Machine-learning estimates for known or invented materials.

When non-crystalline As44Te43S13 is calculated with ML-HSE06 (remark: a learned potential made the glass), the predicted band gap Eg excluding band-tail states is 1.51 eV.
We ran ML-HSE06 on amorphous Si69Ta31 oxynitride with 27% N (remark: a learned potential made the glass) and found that its predicted bandgap energy with band tails included is 3.40 eV.
When non-crystalline 69.5Y2O3-30.5SiO2 (mol%) is calculated with ML-HSE06 (remark: a learned potential made the glass), the predicted bandgap energy with band tails included is 5.12 eV.
We ran ML-HSE06 on amorphous Sr60Sb40 oxynitride with 29% N (remark: a learned potential made the glass) and found that its predicted bandgap energy with band tails included is 2.95 eV.
We ran ML-r2SCAN+D3 on non-crystalline As18Ga10Ge8S64 (remark: a learned potential made the glass) and found that its predicted band gap Eg excluding band-tail states is 2.04 eV.
When amorphous Si61La25Al14 oxide is calculated with ML-r2SCAN (remark: a learned potential made the glass), the predicted bandgap energy with band tails included is 4.46 eV.
We ran ML-HSE06 on amorphous Si91Y9 oxynitride with 9% N (remark: a learned potential made the glass) and found that its predicted bandgap energy with band tails included is 5.14 eV.
When amorphous Y63Sb33Mg4 oxide is calculated with ML-r2SCAN (remark: a learned potential made the glass), the predicted bandgap energy with band tails included is 3.43 eV.
When amorphous Si52Ta30Al12La6 oxide is calculated with ML-HSE06 (remark: a learned potential made the glass), the predicted bandgap energy with band tails included is 5.10 eV.
We ran ML-r2SCAN on non-crystalline 94.7SiO2-2.6Sc2O3-2.6Y2O3 (mol%) (remark: a learned potential made the glass) and found that its predicted bandgap energy with band tails included is 4.94 eV.
We ran ML-r2SCAN on amorphous Ge52Al34Sc14 oxide (remark: a learned potential made the glass) and found that its predicted bandgap energy with band tails included is 3.75 eV.
When non-crystalline Si0.54Ta0.24La0.22O1.778N0.155 is calculated with ML-r2SCAN (remark: a learned potential made the glass), the predicted bandgap energy with band tails included is 3.51 eV.
We ran ML-r2SCAN+D3 on amorphous Te21Ge8S71 (remark: a learned potential made the glass) and found that its predicted band gap Eg excluding band-tail states is 1.64 eV.
When non-crystalline 86.4SiO2-9.1La2O3-4.5Y2O3 (mol%) is calculated with ML-HSE06 (remark: a learned potential made the glass), the predicted bandgap energy with band tails included is 5.86 eV.
When non-crystalline Ga13Te76S11 is calculated with ML-HSE06 (remark: a learned potential made the glass), the predicted band gap Eg excluding band-tail states is 1.25 eV.
When amorphous Ge17Si12As12S42Se17 is calculated with ML-r2SCAN+D3 (remark: a learned potential made the glass), the predicted band gap Eg excluding band-tail states is 2.08 eV.
We ran ML-HSE06 on non-crystalline Si15Sb6Se70Te9 (remark: a learned potential made the glass) and found that its predicted band gap Eg excluding band-tail states is 2.06 eV.
When amorphous Ga32Al31Ta28Y9 oxide is calculated with ML-r2SCAN (remark: a learned potential made the glass), the predicted bandgap energy with band tails included is 3.90 eV.
We ran ML-HSE06 on non-crystalline As26Sb74 (remark: a learned potential made the glass) and found that its predicted band gap Eg excluding band-tail states is 1.25 eV.
We ran ML-HSE06 on non-crystalline Ge26Sb12As4Se37Te21 (remark: a learned potential made the glass) and found that its predicted band gap Eg excluding band-tail states is 1.67 eV.
We ran ML-r2SCAN+D3 on non-crystalline Sb44C8Se48 (remark: a learned potential made the glass) and found that its predicted band gap Eg excluding band-tail states is 1.33 eV.
When non-crystalline Ga9Sb3Te68Se20 is calculated with ML-HSE06 (remark: a learned potential made the glass), the predicted band gap Eg excluding band-tail states is 1.25 eV.
When amorphous Si49Al31Sc20 oxynitride with 39% N is calculated with ML-HSE06 (remark: a learned potential made the glass), the predicted bandgap energy with band tails included is 4.12 eV.
We ran ML-HSE06 on non-crystalline 78SiO2-22SrO (mol%) (remark: a learned potential made the glass) and found that its predicted bandgap energy with band tails included is 5.42 eV.
When non-crystalline Ta0.54Si0.46O2.008N0.175 is calculated with ML-HSE06 (remark: a learned potential made the glass), the predicted bandgap energy with band tails included is 4.14 eV.
When non-crystalline Al18Se57Te25 is calculated with ML-HSE06 (remark: a learned potential made the glass), the predicted band gap Eg excluding band-tail states is 1.62 eV.
We ran ML-r2SCAN+D3 on amorphous Ge52Tm14Si34 (remark: a learned potential made the glass) and found that its predicted band gap Eg excluding band-tail states is 1.78 eV.
When non-crystalline Mg0.6Si0.32Ti0.08O0.933N0.311 is calculated with ML-HSE06 (remark: a learned potential made the glass), the predicted bandgap energy with band tails included is 3.79 eV.
We ran ML-HSE06 on amorphous Si79Ti14Rh7 oxide (remark: a learned potential made the glass) and found that its predicted bandgap energy with band tails included is 4.92 eV.
We ran ML-r2SCAN on non-crystalline Si0.93Mg0.07O1.577N0.236 (remark: a learned potential made the glass) and found that its predicted bandgap energy with band tails included is 4.08 eV.
We ran ML-HSE06 on non-crystalline Si60Te40 (remark: a learned potential made the glass) and found that its predicted band gap Eg excluding band-tail states is 1.67 eV.
We ran ML-HSE06 on amorphous Sb9Te91 (remark: a learned potential made the glass) and found that its predicted band gap Eg excluding band-tail states is 1.06 eV.